Estimates for ideal, clean interfaces

[ML-r2SCAN+rVV10] tin(100) on a TaN-terminated ε-TaN-structured tantalum nitride (11−21) substrate (remark: this method has passed no lab check, and failed one on pairs that react): work of separation (WoS) = 2 J/m²
[ML-r2SCAN+rVV10] MgAl2C2(0001) covered by iron rhodium (100) (remark: this method failed a lab check: work of separation): work of interfacial separation = 2.84 J/m²